Output of a DFT surrogate for real and hypothetical materials:

Crystal; Space group; Functional; Remark; Result
DyMoB4; Pbam; ML-r²SCAN; 4f levels left out; predicted band gap 0.18 eV
MgPdTeO6; P-31c; ML-r²SCAN; -; hole mass 3.6 m_e
melt-quenched amorphous Ge₀.₃₈Si₀.₁₂Se₀.₅; -; ML-r2SCAN+rVV10; a learned potential made the glass; density 4.36 g/cm³
Hf₆PdGe₂; P6̄2m; ML-r2SCAN+rVV10; -; bulk modulus 144 GPa
Sr₃Tb₂In₄Se₁₀S₇; I4/mmm; ML-HSE; -; electronic permittivity 6.67
KAcCuO₃; C2/m; ML-HSE06, on the structure from r2SCAN; -; electronic permittivity in HSE06 4.07
cubic KCl (100)/SiC (100) (F4̄3m), coincidence cell 2; -; ML-r2SCAN+rVV10 with HSE06 band edges; -; valence offset (film less substrate) -3.39 eV
C11H16O6; P21; ML-r2SCAN+rVV10; -; formation energy -0.41 eV per atom